Rough figures, taken from calculations and perturbed at random

| Compound | Symmetry | System | Functional | Remark | Result |
|---|---|---|---|---|---|
| wurtzite zinc oxide | - | magnesium–tin defect pair (Mg(Zn)–Sn(Zn)) | approximate HSE | - | association energy (energy cost of separating the pair) for Fermi level at the valence band maximum 0.04 eV |
| BN | F-43m | Be on B's site next to a vacancy of N | approximate HSE | Be_B–v_N(-2) has rearranged away from the named sites; v_N can rearrange into a lower defect | association energy (energy cost of separating the pair) for Be(B)′ + Va(N)′ -> (Be(B)–Va(N))′′ 0.3 eV |
| hafnium oxide | Pca21 | titanium–vacancy defect pair (Ti(Hf)–Va(Hf)) | approximate HSE | the host may rearrange around Ti_Hf–v_Hf(0); Ti_Hf–v_Hf can rearrange into a lower defect; v_Hf(0) can rearrange into a lower defect; the host may rearrange around v_Hf(0); v_Hf can rearrange into a lower defect | association energy (energy cost of separating the pair) for neutral pair from neutral constituents 0.08 eV |
| bixbyite indium oxide | Ia-3 | molybdenum–vacancy defect pair (Mo(In)–Va(In)) | approximate HSE | - | association energy (energy cost of separating the pair) for neutral pair from neutral constituents 4.34 eV |
| alpha-calcium fluoride | - | lanthanum–yttrium defect pair (La(Ca)–Y(Ca)) | approximate HSE | - | association energy (energy cost of separating the pair) for La(Ca)^{•} + Y(Ca)^{•} -> (La(Ca)–Y(Ca))^{••} -0.45 eV |
| zinc-blende GaAs | F-43m | Si on Ga's site next to Si on Ga's site | approximate HSE | - | association energy (energy cost of separating the pair) for Fermi level in the middle of the gap 0.03 eV |
| carbon | Fd-3m | oxygen–phosphorus defect pair (O(C)–P(C)) | approximate HSE | - | association energy (energy cost of separating the pair) for neutral pair from neutral constituents 3.88 eV |
| wurtzite aluminum nitride | - | calcium–oxygen defect pair (Ca(Al)–O(N)) | approximate HSE | - | association energy (energy cost of separating the pair) for neutral pair from neutral constituents 6.06 eV |